Estimates, from a fitted model

ML-estimated band-gap energy [eV]
Ba$_{1.674}$Ca$_{0.05}$H$_{2.447}$Cl = 3.32
Al$_{0.9}$Cd$_{0.55}$Sb$_{0.45}$Te$_{0.1}$ = 1.01
PtSeS = 0.85
CsPbBr$_{2.52}$Cl$_{0.48}$ = 2.46
MnFeIn$_4$O$_8$ = 2.07
Al$_{0.68}$In$_{0.32}$As$_{0.1}$Sb$_{0.9}$ = 1.28
rhombohedral Na$_{0.1}$Ag$_{0.9}$ScO$_2$ (R-3m) = 3.99
Pb0.6Sn0.4Se = 0.10
Cd$_3$MoSb$_2$O$_{10}$ = 3.31
TmZnO$_3$ = 4.08
ScCuCa$_{0.01}$S$_{1.38}$O$_{0.62}$ = 2.15
Mg$_7$Ge$_3$O$_{12}$F$_2$ = 6.27
ordered Mg$_{0.8}$Hg$_{0.2}$Te = 1.83
GdNaO$_3$ = 4.15
Sc$_2$Nb$_3$N$_7$ = 1.18
trigonal RbHgBr$_3$ (P3$_2$) = 3.07
cubic Cd$_7$IGeSe$_5$ (F-43m) = 1.43
Dy$_2$S$_{2.85}$Se$_{0.15}$ = 2.67
Cd$_{0.8}$In$_{2.1}$Ag$_{0.08}$Cu$_{0.02}$Te$_4$ = 0.99
K4Cd0.8Mg0.2P2 = 1.37
tetragonal Fe$_2$PdF$_6$ (P4$_2$/mnm) = 3.68
CdPrO3 = 3.38
CrTeSe$_4$ = 0.64
triclinic CuV$_2$Br$_{12}$ (P-1) = 1.26
Cl$_{1.5}$Br$_{4.5}$Sn$_4$Te = 2.20
K$_6$LiO$_8$ = 3.06
La$_{1.88}$Nd$_{0.12}$PMnO$_6$ = 3.22
Li$_{0.1}$Zn$_{0.9}$Ge$_{0.56}$Ga$_{1.44}$N$_3$ = 3.07
SrPdP$_{2.8}$As$_{0.2}$ = 0.91
Al$_{0.77}$Sb$_{1.23}$Te$_{0.15}$ = 0.95
SrTm4ZnSO7 = 4.18
Ba$_2$Ga$_{0.96}$In$_{0.04}$SbS$_5$ = 2.57